Approximate values from a learned model for known or invented materials (not simulated directly):

an ML model of a dielectric-dependent hybrid with spin–orbit coupling gives the interface of LaIn0.75Sc0.25O3 with LaIn0.25Al0.75O3, (001) orientation, at the in-plane lattice constant of Ba0.5Sr0.5TiO3 (remark: this method failed a lab check) a conduction band lineup (second layer measured from the first layer) of 0.49 eV. ML-r²SCAN+rVV10 gives a Pm-3m barium zirconate (100)/R3c lithium tantalate (11-20) stack (remark: this method failed a lab check) an ideal work of separation (W_sep) of 1.91 J/m^2. ML-r2SCAN meta-GGA gives AlC4N2H4Br3 (C2/c) (remark: without LO-TO splitting) a highest Γ-point phonon frequency of 3272 1/cm. ML-r2SCAN meta-GGA predicts that monoclinic BiGa2AlB4O12 (C2, No. 5) (remark: without LO-TO splitting) has a highest Γ-point phonon frequency of 1322 1/cm.